Rough figures, taken from calculations and perturbed at random.

If you need the association energy (positive means attraction) for Fermi level at the valence band maximum for B on Be's site next to a vacancy of Be in wurtzite BeO (P63mc), approximate DFT-HSE06 gives -0.7 eV.
What does approximate PBE0 give for the association energy (positive means attraction) for (Y_{Al}–Y_{Al})× from Y_{Al}× + Y_{Al}× of an Y_{Al}-Y_{Al} pair in α-Al₂O₃ (R3̄c)? about -0.01 eV.
The approximate DFT-HSE06 number for the association energy (positive means attraction) for (Y_{Al}–Oᵢ)× from Y_{Al}× + Oᵢ× of an Oᵢ-Y_{Al} pair in sapphire (Al₂O₃) is about 0.27 eV.
With the approximate DFT-HSE06 functional, the association energy (positive means attraction) for (Zn_{Si}–Liᵢ)′ from Zn_{Si}′′ + Liᵢ• for a Liᵢ-Zn_{Si} pair in diamond cubic Si (Fd3̄m) works out to 1.0 eV.
